Estimates for ideal, clean interfaces

| Compound | Theory | Interface separation energy [J/m^2] |
|---|---|---|
| LaSn3 (111)/Co2FeGa (111) interface | ML-predicted r²SCAN+rVV10 | 3 |